* Ag16BiGa7B8Se32 (I-4): ML-r2SCANh estimated band gap including spin-orbit coupling 1.52 eV
* Fe4Rh2O9 (P-3c1): ML-hybrid DFT (HSE06) estimated band gap including spin-orbit coupling 2.42 eV
* Nd2W2O9 (P21/c): ML-DFT (r2SCAN) (remark: 4f levels left out) estimated band gap including spin-orbit coupling 3.62 eV
* Dy14H18Br2N2O2 (P21/c): ML-hybrid DFT (HSE06) (remark: 4f levels left out) estimated band gap including spin-orbit coupling 0.06 eV
* Ba7Ni2O9 (Fm-3m): ML-r2SCAN+U estimated band gap including spin-orbit coupling 1.96 eV
* K2Th3Ta6B6O31 (P-4m2): ML-DFT (r2SCAN) estimated band gap including spin-orbit coupling 3.31 eV
* C5H5Cl5O5 (C2/c): ML-hybrid DFT (HSE06) estimated band gap including spin-orbit coupling 6.11 eV
* Na2YWO4(PO4) (Ibca): ML-DFT (r2SCAN) estimated band gap including spin-orbit coupling 5.35 eV